Machine-learning estimates, not calculations

When the nearest-neighbour configuration of the Fe interstitial and Si on the C sublattice in 4H-SiC is calculated with estimated HSE06 (remark: shallow levels aren't counted), the (+2/+1) level measured from the valence band maximum is 0.99 eV.
We ran surrogate HSE06 on a complex of tellurium in place of one sulfur atom and a chlorine atom at an interstitial site in bulk 2H-WS2 and found that its binding energy (attraction positive) for Te_S(0) + Cl_i(0) → Te_S–Cl_i(0) is 0.01 eV.
We ran estimated HSE06 on a complex of germanium in place of one zinc atom and a selenium vacancy in zinc-blende ZnSe and found that its neutral complex dissociation energy is 1.24 eV.
When S migration by the interstitial mechanism in ZrSiO4 in I41/amd (zircon-type, charge 0) is calculated with ML-predicted r2SCAN, the migration enthalpy is 0.41 eV.
We ran ML-HSE06 on a complex of the Se-on-O substitution and interstitial Li at nearest-neighbour separation in rock-salt MgO (remark: shallow levels aren't counted) and found that its E(+2/+1) − E_VBM is 0.73 eV.
When Bi migration by the interstitial mechanism in YF3 in Pnma (orthorhombic, charge +3) is calculated with ML-predicted r2SCAN, the long-range migration barrier is 1.74 eV.
When P substituting for Ge paired with the Mg-on-Ge substitution at nearest-neighbour distance in rutile GeO2 is calculated with ML-HSE06 (remark: shallow levels aren't counted), the transition level above valence band (+1/0) is 0.55 eV.
We ran estimated HSE06 on the Zn-on-Al substitution immediately neighbouring a single C interstitial in wurtzite AlN in P63mc and found that its complex binding energy for total charge 0 is 1.13 eV.
We ran surrogate HSE06 on substitutional Ge on the Ga sublattice paired with a S atom occupying an As site in CuAu-I ordered InGaAs2 (an ordered alloy) and found that its binding energy (positive if they attract) (Fermi level at the valence band's top) is -0.53 eV.
We ran ML-HSE06 on a complex of barium on the silicon site and a magnesium atom occupying a hafnium site in hafnon, HfSiO4 and found that its binding energy (attraction positive) for Ba_Si(0) + Mg_Hf(-2) → Ba_Si–Mg_Hf(-2) is 1.38 eV.
We ran surrogate HSE06 on the nearest-neighbour configuration of Ge on the Zr sublattice and the Mn interstitial in monoclinic ZrO2 (remark: shallow levels aren't counted) and found that its -2/-3 level, VBM-referenced is 5.03 eV.
When O at an interstitial site as a nearest neighbour of the V_Al defect in zinc-blende AlAs is calculated with surrogate HSE06 (remark: shallow levels aren't counted), the -2/-3 transition level relative to the CBM (downward) is 0.41 eV.